ML estimates for materials that may not exist:

| Crystal | Symmetry | Method | Remark | Result |
|---|---|---|---|---|
| Y₂NiSn | P2₁/m | ML-r2SCAN | - | E_coh (SOC) 4.59 eV per atom |
| FrRbIn₂IrPd | P-62m | ML-r2SCAN | - | characteristic Debye temperature Θ 132 K |
| Y₂CoCu | P2₁/m | ML-r2SCAN | - | root-mean-square Fermi velocity 2.51 ×10⁵ m/s |
| TmMgAgAs2 | P3m1 | ML-r2SCAN+rVV10 | 4f levels left out | predicted V(∂Eg^dir/∂V) -1.04 eV |
| AlZnAgPdW3 | Ima2 | ML-r2SCAN | - | 400–700 nm absorption cross section per volume of a sphere in water in the small-particle limit 11.0 μm²/μm³ |
| BaGa₂O₄ (barium gallate) | Pnma | ML-r2SCAN shifted to the HSE06 gap | - | threshold energy for direct absorption of 1 per micrometer 4.70 eV |
| KLiS | P4/nmm | ML-r2SCAN+rVV10 | - | elastic stiffness C13 17 GPa |
| VCrCo | P4/nmm | ML-r2SCAN | - | ferromagnetic stabilization energy relative to the lowest competing magnetic order -159 meV per magnetic atom |
| AgGaS2 | P21/c | ML-r2SCAN+rVV10 shifted to the HSE06 gap | - | long-wavelength refractive index 2.46 |
| YPMoO₆ | P1 | ML-r2SCAN+U and HSE06 | - | highest polar longitudinal optical phonon frequency 1130 cm-1 |
| K₂MoCl₆ (potassium hexachloromolybdate(IV)) | R-3m | ML-r2SCAN+U+rVV10 shifted to the HSE06 gap | - | n⊥c (λ = 589 nm) 2.01 |
| SrH₆F₈ | P-62c | ML-r2SCAN shifted to the HSE06 gap | - | threshold energy for direct absorption of 1 per micrometer 9.88 eV |